In place of calculations or measurements, all entries below give a machine-learned model's estimate of what the named method would yield. Some random noise has been added.

The surrogate HSE06 data give the vacancy-dopant cluster binding energy (amount by which the neutral cluster lies below all its isolated neutral parts) for a vacancy with four Ga on neighbouring lattice sites in Si as 4.9 eV.
The surrogate HSE06 result for the pair binding energy (neutral pair from neutral constituents, > 0 is attractive) of the Cr–Mg complex (Cr(Ga)–Mg(Ga)) in InGaZnO4 (IGZO) (P2/m, ordered mixed crystal) is 1.45 eV.
For interstitial Li where W meets Ge (111) (remark: an idealized interface), the segregation energy (best interface site versus semiconductor bulk, negative values favour pile-up) expected from surrogate r2SCAN is about -0.4 eV.
Surrogate HSE06 predicts the neutral-interstitial binding energy for germanium containing interstitial Au attached to the dopant-decorated vacancy Mg4V to be 4.05 eV.
Entry for Cu3Au (111) on AlF3 (10-10) (rhombohedral trifluoride type) with 7.5 atoms/nm² of Cl between them (remark: this method failed a lab check: a work of adhesion's change between two substrates): surrogate r²SCAN+rVV10 separation energy per unit area (after relaxation, impurity kept on the side that minimizes the energy) = 0.2 J m-2.
Surrogate r2SCAN predicts the separation energy per unit area (after relaxation, impurity kept on the side that minimizes the energy) for the Cu (111)-on-MoO2 (-101) (tugarinovite type) interface carrying F at a dose of 1.2e15 cm^-2 (remark: not checked against measurements) to be 1.3 J m-2.
For S on a host lattice site where V3Pt meets Ge (111) (remark: an idealized interface), the minimum segregation energy (interface minus semiconductor interior, at the most favourable site) expected from surrogate r2SCAN is -2.4 eV.
Question: For the Mn(i)–As(Si) complex in Si (silicon), what is the binding energy (positive if they attract) (between neutral defects) in surrogate HSE06? Answer: about 0.3 eV.
